- Lu5Mg24 in P6222: ML-DFT (r2SCAN) plasma frequency ω_p 3.01 eV
- Sr2Ca6Au in Fm-3m: ML-DFT (r2SCAN) plasma frequency ω_p 3.01 eV
- Co5SiP2 in I-4m2: ML-r²SCAN+rVV10 plasma frequency ω_p 2.96 eV
- CrGeBi3Te2S in P2/m: ML-r²SCAN+rVV10 plasma frequency ω_p 2.92 eV
- Ti6FeP2 in C2/m: ML-DFT (r2SCAN) plasma frequency ω_p 2.47 eV
- Y2RuIrZn in Imm2: ML-DFT (r2SCAN) plasma frequency ω_p 3.83 eV
- GaHf4Bi8 in P3m1: ML-DFT (r2SCAN) plasma frequency ω_p 2.73 eV
- La3Au3Al in C2/m: ML-DFT (r2SCAN) plasma frequency ω_p 2.60 eV
- La2Pd4SiSb3 in P-4m2: ML-DFT (r2SCAN) plasma frequency ω_p 3.86 eV
- Y10Si3Sb3 in P-62m: ML-DFT (r2SCAN) plasma frequency ω_p 2.03 eV
- Ca24Zn2Fe9Co3 in Im-3: ML-DFT (r2SCAN) plasma frequency ω_p 1.68 eV
- La2InSn2 in P4/mbm: ML-DFT (r2SCAN) plasma energy ħω_p (r2SCAN) 2.97 eV
- Mg2Rh3Sn2 in I-4m2: ML-DFT (r2SCAN) plasma frequency ω_p 4.54 eV
- Sr4AgAl3 in Pmm2: ML-DFT (r2SCAN) plasma frequency ω_p 2.90 eV
- Y3Te2 in R-3m: ML-r²SCAN+rVV10 plasma frequency ω_p 2.31 eV
- Sr2Pt2Ga3Sn in Cm: ML-DFT (r2SCAN) plasma frequency ω_p 4.28 eV
- ZrCo3P2 in C2/m: ML-DFT (r2SCAN) plasma frequency ω_p 1.64 eV
- Ta4AuGeN2 in P-6m2: ML-DFT (r2SCAN) plasma frequency ω_p 4.19 eV
- La4Pd2Ru3 in C2/m: ML-DFT (r2SCAN) plasma frequency ω_p 2.52 eV
- Y2RhZr in Fm-3m: ML-DFT (r2SCAN) plasma frequency ω_p 3.95 eV
- Ti4V4MoN in P212121: ML-DFT (r2SCAN) plasma frequency ω_p 1.82 eV
- Mn2WZnN in P4/mmm: ML-DFT (r2SCAN) plasma frequency ω_p 3.32 eV
- BaYbZr2Sc3S3 in P21/m: ML-r²SCAN+rVV10 plasma frequency ω_p 1.78 eV
- LaIrAu in C2/m: ML-DFT (r2SCAN) plasma frequency ω_p 3.00 eV
- SrZn2Ga2 in I4/mmm: ML-DFT (r2SCAN) plasma frequency ω_p 6.26 eV
- CaRh2B2C in I4/mmm: ML-DFT (r2SCAN) plasma frequency ω_p 4.77 eV
- Cu3V4S8 in Cm: ML-DFT (r2SCAN) plasma frequency ω_p 0.47 eV
- Ta2PtSe2S4 in C2/m: ML-r²SCAN+rVV10 plasma frequency ω_p 2.23 eV
- La2ZrGeAu2 in C2: ML-DFT (r2SCAN) plasma frequency ω_p 1.91 eV
- Y2Rh2Bi in P4/mbm: ML-DFT (r2SCAN) plasma frequency ω_p 3.95 eV
- Ca2Al4Pd9Au8 in P-4m2: ML-DFT (r2SCAN) plasma frequency ω_p 4.30 eV
- Ca4AgGa in P4/mmm: ML-DFT (r2SCAN) plasma frequency ω_p 3.98 eV